Predictions of a model fitted to DFT for known or invented materials:

When rhombohedral Ca$_{3}$(CoO$_{3}$)$_{2}$ (R$\bar{3}$c) is calculated with ML-PBE0, the estimated E$_{gap}$ is 3.67 eV.